Estimates from a network trained on simulations for real and hypothetical materials.

At the ML-r2SCAN+rVV10 with HSE06 band edges level, tetragonal Zr3Te(110)/monoclinic ZnWO4(010), coincidence cell 4 (remark: this method failed a lab check) shows an electron barrier of 0.3 eV.
At the ML-r2SCAN+rVV10 with HSE06 band edges level, fcc Ag(110)/antifluorite Mg2Si(111) (remark: this method failed a lab check) shows an electron barrier of 0.1 eV.
At the ML-r2SCAN+rVV10 with HSE06 band edges level, the rhombohedral LiCoO2(0001)/PbFCl-type LaSF(001) interface shows a valence offset (film less substrate) of 0.9 eV.
According to ML-r2SCAN+rVV10, cubic PbS(100) covered by fluorite CaF2(111) (remark: this method failed a lab check) has a work of separation of 0.3 J/m².
At the ML-r²SCAN level, a La3Rh gate on a-HfSiO4 (remark: a learned potential made the glass; this method failed a lab check) shows an effective work function of 3.7 eV.
At the ML-r2SCAN with HSE06 band edges level, Hf on Hg's site in HgBeS2 (space group Pna21) (remark: further charges may be stable) shows a transition level above valence band (+1/0) of 2.2 eV.
At the ML-r2SCAN+rVV10 level, hexagonal RbV4NbO2N4 (space group P63/mmc) shows an energy of formation of -1.6 eV per atom.
According to ML-r2SCAN with hybrid band edges, an a-Be0.8Al0.2O1.1 gate dielectric on single-layer WS2 (remark: a learned potential made the glass; this method failed a lab check) has an electron barrier of 3.1 eV.